Calculated results with some random noise added

{"formula": "hexagonal La2O3", "case": "N on O's site next to a vacancy of O", "xc": "approximate HSE06", "remark": "a level of N_O–v_O may be missing", "stabilization energy of the pair in N_O(0) + v_O(+2) → N_O–v_O(+2) [eV]": -0.07}
{"formula": "monoclinic HfO2", "case": "substitutional N on the O site directly beside the N-on-O substitution", "xc": "approximate HSE06", "binding energy (positive if they attract) (between neutral defects) [eV]": 1.26}
{"formula": "monoclinic ZrO2", "case": "nearest-neighbour pair of N substituting for O and substitutional La on the Zr site", "xc": "approximate HSE06", "binding energy (positive if they attract) (La_Zr(-1) + N_O(+2) → La_Zr–N_O(+1)) [eV]": 0.79}
{"formula": "alpha-quartz SiO2", "sg": "P3221", "case": "nearest-neighbor pair of an extra, interstitial fluorine atom and boron in place of one silicon atom", "xc": "approximate HSE06", "remark": "B_Si–F_i(0) can rearrange into a lower defect; B_Si–F_i can rearrange into a lower defect; F_i can rearrange into a lower defect", "binding energy in the neutral charge state [eV]": 3.02}
{"formula": "C", "sg": "Fd-3m", "case": "complex of Mg replacing a C atom and interstitial C", "xc": "approximate HSE06", "remark": "Mg_C–C_i(+1) has rearranged away from the named sites", "stabilization energy of the pair in Mg_C(+1) + C_i(0) → Mg_C–C_i(+1) [eV]": 6.53}
{"formula": "α-GaN", "case": "Ga vacancy with Sc occupying one Ga site as its nearest neighbour", "xc": "approximate HSE06", "remark": "Sc_Ga–v_Ga can rearrange into a lower defect", "binding energy of the -1 complex [eV]": 0.61}
{"formula": "sapphire (Al2O3)", "case": "Ge at a site normally held by Al adjacent to Ti occupying one Al site", "xc": "approximate HSE06", "complex binding energy for total charge +2 [eV]": -0.35}
{"formula": "bulk 2H-MoS2", "case": "nearest-neighbor pair of a H atom at an interstitial site and W at a Mo site", "xc": "approximate HSE06", "fixed-charge binding energy for W_Mo(0) + H_i(-1) → W_Mo–H_i(-1) [eV]": 0.03}
{"formula": "4H-carborundum", "case": "hydrogen interstitial paired with vanadium on the silicon site", "xc": "approximate HSE06", "E_b (positive if bound) for (vanadium_Si-H_i)⁰ formed from vanadium_Si⁻ + H_i⁺ [eV]": 1.58}
{"formula": "β-Ga2O3", "case": "complex of C on the O site and a Li_Ga substitution", "xc": "approximate HSE06", "remark": "C_O–Li_Ga(+4) has rearranged away from the named sites", "energy lowering upon pairing, C_O(+4) + Li_Ga(0) → C_O–Li_Ga(+4) [eV]": 6.97}
{"formula": "β-Si3N4", "case": "Si_N substitutional defect with one O atom in place of a host N atom as its nearest neighbour", "xc": "approximate HSE06", "remark": "the host may rearrange around O_N(-1)", "binding energy (positive if they attract) (O_N(-1) + Si_N(-1) → O_N–Si_N(-2)) [eV]": 0.33}
{"formula": "wurtzite ZnO", "case": "Na replacing a Zn atom beside substitutional Al on the Zn sublattice", "xc": "approximate HSE06", "remark": "a level of Na_Zn may be missing", "neutral binding energy [eV]": 3.32}
{"formula": "zinc-blende GaP", "sg": "F-43m", "case": "Ga monovacancy paired with the P monovacancy at nearest-neighbour distance", "xc": "approximate HSE06", "remark": "v_Ga can rearrange into a lower defect; v_P can rearrange into a lower defect", "binding energy of the -3 complex [eV]": 1.41}
{"formula": "zinc-blende AlAs", "case": "Be_Al-V_As complex", "xc": "approximate HSE06", "binding energy (positive if they attract) (Be_Al(-1) + v_As(+3) → Be_Al–v_As(+2)) [eV]": 1.77}
{"formula": "zircon, ZrSiO4", "case": "Al_Si-N_O pair", "xc": "approximate HSE06", "remark": "Al_Si–N_O(+4) has rearranged away from the named sites; N_O(+5) can rearrange into a lower defect; N_O(+5) may not be converged; the host may rearrange around N_O(+5)", "binding energy for Al_Si(-1) + N_O(+5) → Al_Si–N_O(+4) [eV]": 4.35}
{"formula": "α-quartz GeO2", "sg": "P3121", "case": "substitutional F on the O sublattice next to Si substituting for Ge", "xc": "approximate HSE06", "E_B (neutral) [eV]": 0.05}
{"formula": "wurtzite AlN", "case": "one Hf atom in place of a host Al atom and the Ge-on-Al substitution side by side", "xc": "approximate HSE06", "binding energy (positive if they attract) (Ge_Al(-1) + Hf_Al(+1) → Ge_Al–Hf_Al(0)) [eV]": 1.3}
{"formula": "diamond cubic Si", "case": "B_Si-F_i pair", "xc": "approximate HSE06", "binding energy for all-neutral constituents [eV]": 2.12}
{"formula": "crystalline InGaZnO4, with Ga and Zn ordered in rows", "case": "Ga at a Zn site next to Sn in place of one In atom", "xc": "approximate HSE06", "binding energy (positive if they attract) (between neutral defects) [eV]": -0.73}
{"formula": "anatase TiO2", "case": "F_O-Mg_Ti complex", "xc": "approximate HSE06", "fixed-charge binding energy for F_O(+1) + Mg_Ti(-2) → F_O–Mg_Ti(-1) [eV]": 1.02}
{"formula": "tetragonal SrTiO3", "case": "Al on the Ti site paired with a Sc atom occupying a Ti site", "xc": "approximate HSE06", "remark": "sensitive to the host's soft mode; the perfect host can distort, which the reference lacks; the host may rearrange around Al_Ti–Sc_Ti(0)", "binding energy of the pair in charge state 0 [eV]": 0.56}
{"formula": "cubic Sc2O3", "sg": "Ia-3", "case": "Si_Sc substitutional defect and Si occupying one Sc site side by side", "xc": "approximate HSE06", "remark": "the host may rearrange around Si_Sc–Si_Sc(+4)", "complex binding energy for total charge +4 [eV]": 1.21}
{"formula": "HfZrO4", "sg": "Pc", "case": "Al_Hf-C_O complex, an ordered alloy", "xc": "approximate HSE06", "binding energy (positive if they attract) (Al_Hf(-1) + C_O(-2) → Al_Hf–C_O(-3)) [eV]": 0.3}
{"formula": "cubic BN", "case": "nearest-neighbor pair of a vacant B site and substitutional Si on the B sublattice", "xc": "approximate HSE06", "fixed-charge binding energy (q = 0) [eV]": 1.59}